Surrogate-model predictions for possibly hypothetical materials (not first-principles results)

Task: estimate the ML-r2SCAN+rVV10 with HSE06 band edges result for F on O's site in AgVO3·H2O (Pnma) (remark: further charges may be stable).
Answer: trap level Et − Ev (+/0) 1.92 eV

Q: What does ML-r2SCAN+rVV10 with HSE06 band edges give for indium incorporated on the cadmium sublattice in monoclinic Ag₂CdSnS₄ (Pc) (remark: further charges may be stable)?
A: The trap level Et − Ev (+/0) is 1.56 eV.

Q: What does ML-HSE06 give for C on O's site in Ca3WO6 (R-3) (remark: further charges may be stable)?
A: The trap level Et − Ev (+/0) is 3.34 eV.

Q: What does ML-HSE06 give for a nitrogen-on-oxygen antisite in trigonal Sr₃P₆O₆N₈ (P-3) (remark: further charges may be stable)?
A: The trap level Et − Ev (+/0) is 0.25 eV.

Q: What does ML-r2SCAN with HSE06 band edges give for hydrogen incorporated on the oxygen sublattice in orthorhombic CaC₂O₄ (Pmna) (remark: further charges may be stable)?
A: The trap level Et − Ev (+/0) is 2.78 eV.

Q: What does ML-DD-RSH-CAM give for B on Si's site in Zn2Si2AsP3 (C2) (remark: further charges may be stable)?
A: The trap level Et − Ev (+/0) is 0.03 eV.

Task: estimate the ML-r2SCAN with HSE06 band edges result for praseodymium incorporated on the strontium sublattice in monoclinic Sr₂Al₂O₅ (C2/m) (remark: further charges may be stable; 4f levels left out).
Answer: trap level Et − Ev (+/0) 4.76 eV

Q: What does ML-DD-RSH-CAM give for Si on Sn's site in Sn3SiO8 (Immm) (remark: further charges may be stable)?
A: The trap level Et − Ev (+/0) is 1.46 eV.

Task: estimate the ML-r2SCAN with HSE06 band edges result for aluminum incorporated on the magnesium sublattice in tetragonal Mg₂SnSiP₄ (I-4) (remark: further charges may be stable).
Answer: trap level Et − Ev (+/0) 2.26 eV

Q: What does ML-DD-RSH-CAM give for magnesium incorporated on the copper sublattice in hexagonal La₃CuSiSe₇ (P6₃) (remark: further charges may be stable)?
A: The trap level Et − Ev (+/0) is 2.63 eV.

Q: What does ML-r2SCAN with HSE06 band edges give for a polonium-on-gallium antisite in tetragonal AgGaPo₂ (I-42d) (remark: further charges may be stable)?
A: The trap level Et − Ev (+/0) is 0.17 eV.

Q: What does ML-HSE06 give for germanium incorporated on the silicon sublattice in monoclinic Be₂Si₂AsP₃ (C2) (remark: further charges may be stable)?
A: The trap level Et − Ev (+/0) is 0.01 eV.

Q: What does ML-HSE06 give for a rubidium-on-tin antisite in triclinic RbSnTe₃ (P-1) (remark: further charges may be stable)?
A: The trap level Et − Ev (+/0) is 0.41 eV.

Task: estimate the ML-HSE06 result for Te on Bi's site in Sr3BiN (Pm-3m) (remark: further charges may be stable).
Answer: trap level Et − Ev (+/0) 0.90 eV

Task: estimate the ML-r2SCAN+rVV10 with HSE06 band edges result for S on Mo's site in Tl2MoS4 (Pnma) (remark: further charges may be stable).
Answer: trap level Et − Ev (+/0) 0.62 eV

Task: estimate the ML-HSE06 result for nitrogen incorporated on the selenium sublattice in orthorhombic FeSe₂ (Pnnm) (remark: further charges may be stable).
Answer: trap level Et − Ev (+/0) 0.53 eV